Estimates from a network trained on simulations for known or invented materials:

With ML-r²SCAN+rVV10, we obtain for La$_{3}$Ag$_{3}$Te$_{2}$O$_{4}$ (0001) [P3m1, trigonal] a γ$_{surf}$ of 0.77 J/m^2.